Neural-network predictions for materials that may not exist

LaMg₂ScAl₂Zn₂S₁₀ in Pmn2₁, orthorhombic, evaluated at temperature T = 300 K by ML-r2SCAN+rVV10 -> constant-volume heat capacity 1.76 MJ/(m³ K)
K4PbU3O12 in I4/m by ML-r2SCAN shifted to the HSE06 gap+SOC -> predicted E_onset − Eg 0.428 eV
LaGd4Zr4Si2Pd3Pb3 in I4/mmm by ML-DFT (r2SCAN) -> predicted electronic band gap Eg with SOC included 0.00 eV
Zn4CrCo3 in P4/mmm by ML-DFT (r2SCAN) -> interband contribution to ε2 at 2 eV 21.8